# Values estimated by a neural network for real and hypothetical materials

| formula | space group | functional | result |
|---|---|---|---|
| cubic AlIrCrV(210) surface | F-43m, #216 | ML-r²SCAN | tensile surface stress averaged over directions 1.64 N/m |
| monoclinic CeSnF6 | P2/c, #13 | ML-r²SCAN | predicted least direct gap 1.19 eV |
| YCo(BO3)2 | C2 | ML-r²SCAN | mean field temperature 73 K |
| cubic Ni2MgZr | Fm-3m, #225 | ML-r²SCAN | wavelength (dip in reflectance) 646 nm |
| cubic Pt3Ce | Pm-3m, #221 | ML-r²SCAN | interband ε2 (2 eV) 26.0 |
| GaZrF7 | P21/c | ML-r²SCAN and HSE06 | total infrared intensity 3550 km/mol |
| orthorhombic TaYC2(100) surface | Pnma, #62 | ML-r²SCAN | tensile surface stress averaged over directions -0.33 N/m |
| Ba2Pt4InZn3 | P-4m2 | ML-r²SCAN | interband ε2 (2 eV) 14.1 |